Surrogate-model predictions

1. Pm-3m Cu3Au(111) on Fm-3m CsH(100): ML-predicted r2SCAN+rVV10 (remark: this method failed a lab check: work of separation) work of interfacial separation 0.87 J m-2
2. Pm-3m ZrRu(100)/P63/mmc WS2(0001): ML-predicted r2SCAN+rVV10 (remark: this method failed a lab check: work of separation) work of interfacial separation 1.9 J m-2
3. Fm-3m PbSe(111) on Fm-3m PbS(111): ML-predicted r2SCAN+rVV10 work of interfacial separation 1.06 J m-2
4. Fd-3m YIr2(110)/Pm-3m ThTe(110): ML-predicted r2SCAN+rVV10 work of interfacial separation 3.76 J m-2
5. Cmcm TiSi2(010)/Fm-3m Ir2P(110): ML-predicted r2SCAN+rVV10 work of interfacial separation 3.85 J m-2
6. I41/amd TiO2(101) on Pnma BaI2(001): ML-predicted r2SCAN+rVV10 work of interfacial separation 0.37 J m-2
7. P63/mcm Ti5Si3(10-10)/I4/mmm NbPd3(001): ML-predicted r2SCAN+rVV10 work of interfacial separation 4.52 J m-2
8. Fm-3m Rh(100)/Pnma Ba3GeO(010): ML-predicted r2SCAN+rVV10 (remark: this method failed a lab check: work of separation) work of interfacial separation 1.75 J m-2